Estimates, from a fitted model

Columns: ML-estimated bulk modulus B [gigapascals]; ML-estimated Debye temperature [kelvins]; ML-estimated fusion temperature [K]; ML-estimated formation enthalpy per atom [eV per atom]
Hf4ScP12 is 126 450 1700 -0.92
tantalum palladium germanide TaPdGe is 183 273 1700 -0.45
Ag3MnPPd4 is 131 224 1200 -0.31
Co3F13Ge3Tl is 37.3 269 780 -2.24
VGe2 is 135 492 1400 -0.17
Zr2Zn4WO11 is 153 436 1700 -2.53
intermetallic Zr3CdIr is 122 248 1600 -0.53
intermetallic Ba0.15Eu0.85 is 11.3 115 1000 -0.08
cadmium rhodium selenide CdRh2Se4 is 96 220 1400 -0.53
Mn3Fe4O12 is 183 571 1600 -1.78
AsMnPt (P-62m) is 111 192 1200 -0.46
intermetallic V3Ru5 is 262 413 1900 -0.18
intermetallic Tb0.9Dy0.1 is 39.5 167 1500 -0.08
barium carbide Ba2C is 19.8 132 1100 -0.02
Br6Rb2Se is 16.1 138 880 -1.03
lithium lead bromide LiPb2Br5 is 19.6 130 690 -1.16